Predictions of a model fitted to DFT for real and hypothetical materials (not first-principles results):

Q: What does ML-r2SCAN+rVV10 with HSE06 band edges give for Zn(Co) in Zn2CdCo6S12 (zinc cadmium cobalt sulfide) [P21, monoclinic] (growth conditions giving the lowest defect formation energy) (remark: further charges may be stable)?
A: The defect formation energy at mid-gap is 0.46 eV.

Q: What does ML-r2SCAN+rVV10 with HSE06 band edges give for NbRh3(100) on top of Mg3SiO5(110) (P4/ncc) (remark: this method failed a lab check)?
A: The electron barrier height is 2.81 eV.

Q: What does ML-r2SCAN+rVV10 give for 1L-α-In2Se3 (tetrahedral In down) in contact with TiN(100)?
A: The rigid work of separation is 0.57 J/m^2.

Q: What does ML-r2SCAN give for the Hf-Hg-Bi compound Hf2HgBi [P4/nmm, tetragonal]?
A: The K_0 is 39.6 GPa.

Q: What does ML-r2SCAN+rVV10 give for Zn4CdSe4S [R3m, rhombohedral]?
A: The K_0 is 67 GPa.

Q: What does ML-r2SCAN+rVV10 with HSE06 band edges give for TaO2(110) on top of La2O2Te(101) (remark: this method failed a lab check)?
A: The electron barrier height is 2.01 eV.

Task: estimate the ML-r2SCAN+rVV10 with HSE06 band edges result for the HfO2(110) (polar orthorhombic hafnia type)/CuAu(101) interface.
Answer: electron barrier height 3.05 eV

Task: estimate the ML-r2SCAN result for Cs3Hf3S8 (cesium hafnium sulfide) [R-3m, rhombohedral].
Answer: predicted E_g 0.00 eV

Task: estimate the ML-r2SCAN+rVV10 result for 1L-WSe2 in contact with RuO2(110).
Answer: rigid work of separation 0.42 J/m^2

Task: estimate the ML-r2SCAN result for the La-Rh-Ni compound La2Rh15Ni2 [R-3m, rhombohedral].
Answer: enthalpy of formation -0.20 eV per atom

Task: estimate the ML-r2SCAN result for CdBe2Cl6 (cadmium beryllium chloride) [I-42d, tetragonal].
Answer: isotopically pure average lattice thermal conductivity at 300 K (r2SCAN, BTE) 0.65 W m⁻¹ K⁻¹

Q: What does ML-HSE06 give for MnHfCl6 (manganese hafnium chloride) [R-3, rhombohedral]?
A: The predicted E_g is 4.44 eV.

Task: estimate the ML-r2SCAN result for SiGe(110) covered by ZrGe.
Answer: specific interfacial energy 1.11 J/m^2

Q: What does ML-r2SCAN give for Mn12C4SN4O [P4mm, tetragonal]?
A: The enthalpy of formation is -0.41 eV per atom.

Q: What does an ML model of a dielectric-dependent hybrid with spin–orbit coupling give for BaGeO3/Ba0.5Sr0.5Hf0.75Ti0.25O3 on KTaO3(001) (remark: this method failed a lab check)?
A: The valence band offset ΔE_v (positive if lower in the second layer) is 0.39 eV.

Task: estimate the ML-r2SCAN result for the Sc-Ni-Zn compound Sc12Ni6Zn [Im-3, cubic].
Answer: predicted E_g 0.00 eV